Calculated results with some random noise added

formula & symmetry & case & theory & remark & result \\
\hline
h-boron nitride & - & boron on the nitrogen site paired with a carbon dopant on a nitrogen site & approximate HSE & - & binding energy (positive if they attract) (B_N(0) + C_N(0) → B_N–C_N(0)) 0.83 eV \\
diamond-cubic germanium & - & carbon substitutional paired with a tin substitutional & approximate HSE & - & binding energy (positive if they attract) (C_Ge(0) + Sn_Ge(0) → C_Ge–Sn_Ge(0)) 0.17 eV \\
wurtzite AlN & P63mc & Ca on Al's site next to Ge on Al's site & approximate HSE & - & binding energy (positive if they attract) (between neutral defects) 4.23 eV \\
zincite (zinc oxide) & - & tin dopant on a zinc site paired with an interstitial hydrogen atom & approximate HSE & - & binding energy (positive if they attract) (Fermi level at the conduction band's bottom) 0.9 eV \\
monoclinic hafnia & - & calcium dopant on a hafnium site paired with a niobium dopant on a hafnium site & approximate HSE & - & binding energy (positive if they attract) (Ca_Hf(-2) + Nb_Hf(0) → Ca_Hf–Nb_Hf(-2)) 0.39 eV \\
4H-SiC & P63mc & O on C's site next to P on Si's site & approximate HSE & - & binding energy (positive if they attract) (O_C(+1) + P_Si(+1) → O_C–P_Si(+2)) 0.39 eV \\
wurtzite GaN & P63mc & As on N's site next to Ge on Ga's site & approximate HSE & - & binding energy (positive if they attract) (As_N(0) + Ge_Ga(+1) → As_N–Ge_Ga(+1)) -0.26 eV \\
sapphire (aluminum oxide) & - & yttrium dopant on an aluminum site paired with a zirconium dopant on an aluminum site & approximate HSE & some electrons of Y_Al–Zr_Al(-2) may be the host's own & binding energy (positive if they attract) (Y_Al(0) + Zr_Al(-1) + e⁻ → Y_Al–Zr_Al(-2)) 1.01 eV \\
monoclinic IGZO & P2/m & magnesium dopant on a zinc site paired with an interstitial fluorine atom, atomically ordered alloy & approximate HSE & Mg_Zn–F_i can rearrange into a lower defect; F_i can rearrange into a lower defect & binding energy (positive if they attract) (Mg_Zn(0) + F_i(+2) → Mg_Zn–F_i(+2)) 0.69 eV \\
HfZrO4 & Pc & Ta on Hf's site next to a vacancy of Zr, an ordered alloy & approximate HSE & some electrons of Ta_Hf–v_Zr(-7) may be the host's own; Ta_Hf–v_Zr(-7) may not be converged; Ta_Hf–v_Zr can rearrange into a lower defect; some electrons of Ta_Hf(-3) may be the host's own; v_Zr can rearrange into a lower defect & binding energy (positive if they attract) (Ta_Hf(-3) + v_Zr(-4) → Ta_Hf–v_Zr(-7)) -1.09 eV \\
α-quartz SiO2 & P3221 & F on O's site next to a vacancy of O & approximate HSE & F_O–v_O(+3) may not be converged & binding energy (positive if they attract) (F_O(+1) + v_O(+2) → F_O–v_O(+3)) -0.78 eV \\
rhombohedral perovskite LAO & - & hafnium dopant on an aluminum site paired with a strontium dopant on a lanthanum site & approximate HSE & - & binding energy (positive if they attract) (Hf_Al(+1) + Sr_La(0) → Hf_Al–Sr_La(+1)) 0.34 eV \\
cubic gallium arsenide & - & copper dopant on a gallium site paired with a selenium dopant on an arsenic site & approximate HSE & - & binding energy (positive if they attract) (Cu_Ga(-1) + Se_As(+1) → Cu_Ga–Se_As(0)) 1.3 eV \\
sphalerite zinc telluride & - & nitrogen dopant on a tellurium site paired with a nitrogen dopant on a tellurium site & approximate HSE & - & binding energy (positive if they attract) (Fermi level at the conduction band's bottom) -0.64 eV \\
c-silicon & - & germanium substitutional paired with an interstitial lithium atom & approximate HSE & - & binding energy (positive if they attract) (between neutral defects) 0.53 eV \\
ZB indium phosphide & - & oxygen dopant on a phosphorus site paired with a phosphorus vacancy & approximate HSE & the host may rearrange around O_P–v_P(0) & binding energy (positive if they attract) (between neutral defects) 1.42 eV \\
rutile GeO2 & P42/mnm & vacancy of Ge next to a vacancy of O & approximate HSE & v_Ge–v_O(+2) can rearrange into a lower defect; the host may rearrange around v_Ge–v_O(+2); a lower state of v_Ge–v_O(+2) may be missing; v_Ge–v_O can rearrange into a lower defect; v_Ge(0) can rearrange into a lower defect; the host may rearrange around v_Ge(0); v_Ge can rearrange into a lower defect & binding energy (positive if they attract) (v_Ge(0) + v_O(+2) → v_Ge–v_O(+2)) 2.38 eV \\
cubic boron arsenide & - & beryllium dopant on a boron site paired with a carbon dopant on an arsenic site & approximate HSE & - & binding energy (positive if they attract) (Fermi level at the conduction band's bottom) -0.28 eV \\
monoclinic zirconium dioxide & P2$_1$/c & gallium dopant on a zirconium site paired with a niobium dopant on a zirconium site & approximate HSE & - & binding energy (positive if they attract) (Ga_Zr(-1) + Nb_Zr(0) → Ga_Zr–Nb_Zr(-1)) 0.03 eV \\
monoclinic gallium(III) oxide & - & germanium dopant on a gallium site paired with a nitrogen dopant on an oxygen site & approximate HSE & - & binding energy (positive if they attract) (between neutral defects) 2.56 eV \\
diamond (carbon) & - & magnesium substitutional paired with a magnesium substitutional & approximate HSE & - & binding energy (positive if they attract) (between neutral defects) 2.3 eV \\
tetragonal STO & I4/mcm & strontium vacancy paired with a strontium vacancy & approximate HSE & sensitive to the host's soft mode; the perfect host can distort, which the reference lacks; the host may rearrange around v_Sr–v_Sr(0); the host may rearrange around v_Sr(0) & binding energy (positive if they attract) (v_Sr(0) + v_Sr(0) → v_Sr–v_Sr(0)) 0.87 eV \\
zinc-blende CdTe & F-43m & Ga on Cd's site next to Ga on Cd's site & approximate HSE & - & binding energy (positive if they attract) (between neutral defects) -0.01 eV \\
cubic Y2O3 & Ia-3 & F on O's site next to Zr on Y's site & approximate HSE & - & binding energy (positive if they attract) (F_O(-1) + Zr_Y(+1) → F_O–Zr_Y(0)) 0.51 eV \\
rutile tin dioxide & - & tantalum dopant on a tin site paired with an oxygen vacancy & approximate HSE & - & binding energy (positive if they attract) (Ta_Sn(+1) + v_O(0) → Ta_Sn–v_O(+1)) -0.24 eV \\